Estimated by a model fitted to DFT

At the ML-r²SCAN+rVV10 level, a hexagonal Zr (10-11)/tetragonal ZrH2 (101) stack shows a work of separation per unit area of 2.9 J m-2.
At the ML-r²SCAN+rVV10 level, a cubic RuAl (111)/orthorhombic BaCu2Se2 (101) stack (remark: this method failed a lab check: work of separation) shows a work of separation per unit area of 2.6 J m-2.
At the ML-r²SCAN+rVV10 level, a hexagonal Ti2GaC (0001)/hexagonal SrPd5 (0001) stack shows a work of separation per unit area of 5.3 J m-2.
According to ML-r²SCAN+rVV10, I41/a CaZnF4(001) on P-1 HfZrO4(001) [baddeleyite (001)] has a work of separation per unit area of 2.2 J m-2.
According to ML-r²SCAN+rVV10, P42/mnm TaO2(100) on I41/a HfGeO4(001) (remark: this method failed a lab check: work of separation) has a work of separation per unit area of 1.7 J m-2.
According to ML-r²SCAN+rVV10, a hexagonal MoC (10-10)/orthorhombic SrRuO3 (010) stack has a work of separation per unit area of 2.8 J m-2.
At the ML-r²SCAN+rVV10 level, a tetragonal CuAlSe2 (110)/cubic PbTe (110) stack shows a work of separation per unit area of 0.5 J m-2.
At the ML-r²SCAN+rVV10 level, R-3m SrSn2As2(0001) on Pm-3m FeNi3(100) shows a work of separation per unit area of 1.8 J m-2.